Wherever a method is named below, the value is a machine-learned estimate of what it would give, not a calculation or measurement. Some random noise has been added.

Evaluating the pair binding energy for a complex of a single O vacancy and C on the O sublattice at nearest-neighbour separation in wurtzite ZnO (remark: all defects neutral) with ML-predicted HSE06 gives 1.3 eV.
Our ML-predicted HSE06 estimate of the pairing energy (isolated neutral defects minus neutral pair, positive if bound) for Sr occupying one Ge site and one Mo atom in an interstitial position in adjacent positions in the rutile GeO2 lattice is 5.1 eV.
Q: What is the ML-predicted HSE06 vacancy-dopant cluster binding energy (amount by which the neutral cluster lies below all its isolated neutral parts) for a vacant site bordered by one Ga and one S in substitutional positions in germanium? A: 3.30 eV.
ML-predicted HSE06 pair binding energy (energy of the isolated neutral defects minus that of the neutral pair) for a defect pair in zinc-blende AlAs with Se substituting for As next to P occupying one Al site: 0.9 eV.
With ML-predicted HSE06, the total binding energy for a complex of one vacancy and two S and two Te on adjoining lattice sites in Si (Fd-3m) (remark: all defects neutral) is 11.2 eV.
[ML-predicted HSE06] The binding energy (drop in energy from two distant neutral defects to one neutral pair) for the nearest-neighbour pair of one F atom in an interstitial position and the C-on-P substitution in GaP is 0.6 eV.
The ML-predicted r2SCAN+rVV10 functional places the work of separation (relaxed, with the impurity staying on whichever surface gives the lower energy) for the interface between In(101) and Mo-ended CuAl2-type Mo2B(001) containing 5.4 atoms of Cr per square nanometre (remark: this method has passed no lab check, and failed one on pairs that react) at 2.9 J/m2.
The short answer is that the ML-predicted HSE06 pair stabilization energy (energy saved by combining two neutral defects into a neutral complex) for the S adatom in the first coordination shell of the C adatom in monolayer MoSe2 is about 1.8 eV.
ML-predicted HSE06 binding energy (cost of moving the two defects far apart, all species neutral) for the nearest-neighbour pair of an extra vanadium atom between lattice sites and Ba on the Ti sublattice in tetragonal SrTiO3: 5.2 eV.
Checked the ML-predicted HSE06 stepwise interstitial binding energy for a vacant site bordered by four Te in substitutional positions in silicon after capturing an interstitial W atom (remark: all defects neutral) and got 0.5 eV.
ML-predicted r2SCAN+rVV10 film-substrate work of separation (including relaxation, with the impurity remaining on the surface where it is more stable) for the CuPd(110)/MgF2(101) (rutile structure) junction incorporating an amount of Zr equivalent to 0.81 ML (remark: this method failed a lab check: a work of adhesion's change between two substrates): 1.1 J/m².
The segregation energy per dopant atom that ML-predicted r2SCAN assigns to the Na interstitial located at the SiGe(001)/RhO2 boundary (remark: an idealized interface) is -4.0 eV.
Within the ML-predicted HSE06 approximation, the total vacancy-dopant binding energy for a monovacancy with two Sb and one Se substituted in its first shell in silicon (remark: all defects neutral) takes the value about 6.18 eV.
Within the ML-predicted HSE06 approximation, the complex binding energy (sum of the two neutral formation energies minus that of the neutral pair) for the first-neighbour pair formed by the Sc_i defect and an extra Zn atom between lattice sites in BAs (F-43m) takes the value 1.04 eV.
The ML-predicted r2SCAN prediction for the segregation energy (minimum dopant energy over interface sites minus its energy within the semiconductor) of the Se_Si substitutional defect at the buried interface of Sr-covered Si(110) (remark: an idealized interface) is -4.61 eV.
If ML-predicted r2SCAN is used for one B atom in an interstitial position at the boundary between Ge(111) and a film of ScGe (remark: an idealized interface), the resulting segregation energy (final minus initial energy as the dopant leaves the semiconductor interior for the best interface site) is -2.6 eV.
Checked the ML-predicted HSE06 binding energy (drop in energy from two distant neutral defects to one neutral pair) for the 1NN complex of Hf on the Si sublattice with a single S interstitial in SiGe (F-43m) and got 1.84 eV.
